# Properties predicted by machine learning for materials that may not exist (not simulated directly)

formula; functional; remark; reversible work of separation per unit interface area [J m⁻²]
stack of two VF4 monolayers; ML-r2SCAN+rVV10; this method failed a lab check; 0.268
bilayer NbNO; ML-r2SCAN+rVV10; this method failed a lab check; 0.395